Read every value below as a machine-learned estimate of what the stated method would give, not as a calculation or measurement. Some random noise has been added.

In surrogate r2SCAN meta-GGA, the interfacial segregation energy associated with an extra scandium atom between lattice sites at an interface site in the ZrSi$_{2}$/Ge(111) stack (remark: an idealized interface) is -2.67 eV.
We report the surrogate HSE06 hybrid DFT binding energy (positive if they attract) (between neutral defects) for the complex formed by a H-on-P substitution and a F-on-P substitution (H_P–F_P) in indium phosphide as 1.4 eV.
The table lists the surrogate HSE06 hybrid DFT binding energy of the complex for neutral defects (energy released on pairing) for a pair made of fluorine on a lattice site and a vanadium interstitial in Si-I as 2.8 eV.
Checked the surrogate r2SCAN meta-GGA segregation energy (energy change on moving the dopant from inside the semiconductor to its most stable interface site) for zinc substituting for Si at the boundary between Si(111) and a film of Fe$_{3}$Si (remark: an idealized interface) and got -1.1 eV.
Based on surrogate r2SCAN meta-GGA, the work of separation (relaxed, with the impurity staying on whichever surface gives the lower energy) for a film of Pt(001) on rutile-type IrO$_{2}$(100) with sulfur at a dose of 9.4e14 cm^-2 at the interface (remark: not checked against measurements) is estimated at 0.37 J m-2.
If you need the dopant segregation energy (positive if the dopant prefers the semiconductor interior to every interface site) for one gold atom in an interstitial position at the interface of TaNi$_{2}$Ga on Ge(100) (remark: an idealized interface), surrogate r2SCAN meta-GGA gives -2.1 eV.
The predicted relaxed work of separation (cost per unit area of detaching the film, with the impurity on the more favourable face) for a layer of Cu(001) on a substrate of SiO$_{2}$(101) (α-cristobalite type) with 6.1 atoms of hydrogen per square nanometre sandwiched between them (remark: not checked against measurements), using surrogate r2SCAN meta-GGA, is about 0.0 J m-2.
In the surrogate HSE06 hybrid DFT description of the nitrogen interstitial attached to the NV cluster in Si, the attachment energy (one extra neutral interstitial joining a neutral cluster, positive if bound) is about 4.6 eV.
Surrogate HSE06 hybrid DFT predicts the binding energy of the complex for neutral pair from neutral constituents (> 0 is attractive) for the vacancy–Zr complex (V_O–Zr_Ti) in rutile TiO2 (P42/mnm) to be about -0.1 eV.
Estimated segregation energy per atom (most stable interface position minus a position inside the semiconductor) for interstitial niobium where Li meets SiGe(100) (remark: an idealized interface) (surrogate r2SCAN meta-GGA): -0.78 eV.
For a system consisting of interstitial niobium at the interface that Ge(111) forms with Pt$_{2}$Ge (remark: an idealized interface), the surrogate r2SCAN meta-GGA segregation energy is -2.57 eV.
Surrogate HSE06 hybrid DFT | the Nb$_{Si}$–V$_{N}$ complex in sinoite (N$_{2}$OSi$_{2}$) | E$_{bind}$ (neutral pair from neutral constituents, positive if bound) | about 4.3 eV
The predicted association energy (> 0 is attractive) for neutral pair from neutral constituents for Cd on Ge's site next to Ti on Ge's site in diamond-cubic Ge (Fd-3m), using surrogate HSE06 hybrid DFT, is -0.07 eV.
Method: surrogate r2SCAN meta-GGA; property: impurity-modified work of separation; structure: Mo(110) deposited over an amount of nitrogen equivalent to 1/3 ML on SiO$_{2}$(0001) (quartz type) (remark: not checked against measurements); value: 0.2 J m-2.
The surrogate r2SCAN meta-GGA minimum segregation energy (interface minus semiconductor interior, at the most favourable site) for the Te_Si substitutional defect at the interface that Si(111) forms with Lu (remark: an idealized interface) is -2.6 eV.
The surrogate r2SCAN meta-GGA functional places the segregation energy (dopant energy at the best interface site minus that inside the semiconductor) for the Ti_i defect at the plane of contact between Ru (hcp) and Si(111) (remark: an idealized interface) at -2.99 eV.
